Learned estimates of DFT results for materials that may not exist:

- N$_{17}$H$_{13}$FP$_{4}$S [P$\bar{1}$, No. 2]: ML-r2SCAN+rVV10 shifted to the HSE06 gap threshold energy for direct absorption of 10 per micrometer 6.00 eV
- MgMnSiGeO6 [P1]: ML-r2SCAN+U and HSE06 electronic polarizability α$_{e}$ 10.7 Å³ per formula unit
- Al3Sc(111) on NiSi(111) (MnP structure): ML-r2SCAN+rVV10 (remark: this method failed a lab check) work of adhesion (capped at twice the metal surface energy) 2.69 J m⁻²
- ordered Ti$_{2}$Al$_{0.25}$In$_{0.5}$Ga$_{0.25}$N [P$\bar{6}$2m, No. 189]: ML-r²SCAN DOS(E$_{F}$) 0.529 per eV per atom
- BiLaBaO$_{4}$ [Imma, No. 74]: ML-r²SCAN m$_{e}$*[001] 0.69 mₑ
- AlF₆InZn [P312, trigonal]: ML-r2SCAN+U shifted to the HSE06 gap limiting efficiency of a 0.5-micrometre-thick solar cell based on the direct absorption spectrum 0.0 %
- SrAl2Zr2O8 [C2/c], at 300 K: ML-r²SCAN lattice contribution to the thermal diffusivity 0.84 mm²/s
- Rh$_{6}$TaLa [P4/mmm, No. 123]: ML-r²SCAN imaginary part of the relative permittivity at 633 nm 26.9
- Zn$_{3}$PtO$_{8}$B$_{2}$ [C2/m, No. 12], calculated at 300 K: ML-r2SCAN+U heat-capacity-weighted anharmonic linewidth-to-frequency ratio in percent 1.84
- NiSn$_{3}$P$_{4}$O$_{16}$ [Pm, No. 6]: ML-r2SCAN+U d ln M/d ln V -0.01
- Ra3CaTi4O12 [Amm2]: ML-HSE magnetic moment per atom 0.000 μB/atom
- Sc$_{2}$MgTe$_{2}$Se$_{2}$ [C2, No. 5]: ML-r2SCAN+rVV10 shifted to the HSE06 gap optical birefringence (λ → ∞) 0.098